Estimated by a model fitted to DFT

{"formula": "TmMg(110) [Pm-3m] on top of Al(110) [Fm-3m]", "xc": "surrogate r²SCAN+rVV10", "W_sep [J/m²]": 2.3}
{"formula": "TaN(100) [Fm-3m] on top of AlGaN2(110) [Pmc2_1] [wurtzite (10-10)]", "xc": "surrogate r²SCAN+rVV10", "remark": "this method failed a lab check: work of separation", "W_sep [J/m²]": 2.3}
{"formula": "LiBr(100) [Fm-3m] on top of SrZnF4(001) [I4_1/a]", "xc": "surrogate r²SCAN+rVV10", "W_sep [J/m²]": 0.9}
{"formula": "MgGeN2(010) [Pna2_1] on top of Sr2Ge(001) [Pnma]", "xc": "surrogate r²SCAN+rVV10", "W_sep [J/m²]": 1}
{"formula": "Cmcm YSi(001) on I41/amd NbBO4(100)", "xc": "surrogate r²SCAN+rVV10", "remark": "this method failed a lab check: work of separation", "W_sep [J/m²]": 2.2}
{"formula": "Pd3Sn(111) [Pm-3m] on top of TiSb2(112) [I4/mcm]", "xc": "surrogate r²SCAN+rVV10", "W_sep [J/m²]": 2.1}
{"formula": "I-43d Cu15Si4(110) on Pm-3m Ca3BiN(110)", "xc": "surrogate r²SCAN+rVV10", "remark": "this method failed a lab check: work of separation", "W_sep [J/m²]": 1.6}
{"formula": "LaBi(100) [Fm-3m] on top of Pd2B(110) [Pnnm]", "xc": "surrogate r²SCAN+rVV10", "W_sep [J/m²]": 1.7}
{"formula": "Cmcm KCuO2(010) on I-42d ZnCN2(110)", "xc": "surrogate r²SCAN+rVV10", "W_sep [J/m²]": 0.3}
{"formula": "ScPd3(100) [Pm-3m] on top of PtS(101) [P4_2/mmc]", "xc": "surrogate r²SCAN+rVV10", "remark": "this method failed a lab check: work of separation", "W_sep [J/m²]": 2.7}
{"formula": "NiSb2(101) [Pnnm] on top of Ag(100) [Fm-3m]", "xc": "surrogate r²SCAN+rVV10", "W_sep [J/m²]": 1.6}
{"formula": "YAg(110) [Pm-3m] on top of YOF(01-12) [R-3m]", "xc": "surrogate r²SCAN+rVV10", "remark": "this method failed a lab check: work of separation", "W_sep [J/m²]": 1.2}
{"formula": "YB6(110) [Pm-3m] on top of ScPt(110) [Pm-3m]", "xc": "surrogate r²SCAN+rVV10", "W_sep [J/m²]": 3.2}
{"formula": "Cmcm CaPtO3(010) on I4/m CsAgO(110)", "xc": "surrogate r²SCAN+rVV10", "W_sep [J/m²]": 1.3}
{"formula": "Co2FeAl(110) [Fm-3m] on top of CoGe2(201) [Cmce]", "xc": "surrogate r²SCAN+rVV10", "W_sep [J/m²]": 3.7}
{"formula": "CuZn(110)/Y2SiO5(−111) (X2 oxyorthosilicate structure)", "xc": "surrogate r²SCAN+rVV10", "remark": "this method failed a lab check: a work of adhesion's change between two substrates", "W_sep [J/m²]": 1}
{"formula": "TiAl3(101) [I4/mmm] on top of Zr5Te6(10-10) [P-3m1]", "xc": "surrogate r²SCAN+rVV10", "W_sep [J/m²]": 1.9}
{"formula": "TlBr(100) [Pm-3m] on top of Cs2TeBr6(100) [Fm-3m]", "xc": "surrogate r²SCAN+rVV10", "W_sep [J/m²]": 0.2}
{"formula": "Ti5Si4(100) [P4_12_12] on top of As(0001) [R-3m]", "xc": "surrogate r²SCAN+rVV10", "W_sep [J/m²]": 2}
{"formula": "SrSn(001) [Cmcm] on top of LaTe(100) [Fm-3m]", "xc": "surrogate r²SCAN+rVV10", "W_sep [J/m²]": 0.9}
{"formula": "Fm-3m NaCl(110) on R-3m RbLaSe2(10-14)", "xc": "surrogate r²SCAN+rVV10", "W_sep [J/m²]": 0.3}
{"formula": "TiC(100) [Fm-3m] on top of PdSb2(100) [Pa-3]", "xc": "surrogate r²SCAN+rVV10", "W_sep [J/m²]": 1}
{"formula": "SrZn2P2(0001) [P-3m1] on top of InS(010) [Pnnm]", "xc": "surrogate r²SCAN+rVV10", "W_sep [J/m²]": 0.7}
{"formula": "Zr(0001) [P6_3/mmc] on top of NbO(100) [Pm-3m]", "xc": "surrogate r²SCAN+rVV10", "W_sep [J/m²]": 4.1}
{"formula": "LaPt2(100) [Fd-3m] on top of NdPt2(100) [Fd-3m]", "xc": "surrogate r²SCAN+rVV10", "W_sep [J/m²]": 3.8}
{"formula": "TiAl(101)/MgSiN2(100) (β-NaFeO2 structure)", "xc": "surrogate r²SCAN+rVV10", "remark": "this method failed its lab check", "W_sep [J/m²]": 2.6}
{"formula": "Mo3Te4(01-12) [R-3] on top of MgAg(110) [Pm-3m]", "xc": "surrogate r²SCAN+rVV10", "W_sep [J/m²]": 0.9}
{"formula": "NbN(10-12) [P-6m2] on top of CuAlO2(10-10) [P6_3/mmc]", "xc": "surrogate r²SCAN+rVV10", "remark": "this method failed a lab check: work of separation", "W_sep [J/m²]": 2.3}
{"formula": "AuZn(110) [Pm-3m] on top of NbB(001) [Cmcm]", "xc": "surrogate r²SCAN+rVV10", "W_sep [J/m²]": 3.3}
{"formula": "PtGe(011) [Pnma] on top of MgB2(10-11) [P6/mmm]", "xc": "surrogate r²SCAN+rVV10", "W_sep [J/m²]": 2.1}
{"formula": "VP(10-10) [P6_3/mmc] on top of Pt(100) [Fm-3m]", "xc": "surrogate r²SCAN+rVV10", "W_sep [J/m²]": 4.2}
{"formula": "BeO2H2(011) [P2_12_12_1] on top of GeO2(100) [P4_2/mnm]", "xc": "surrogate r²SCAN+rVV10", "W_sep [J/m²]": 1.1}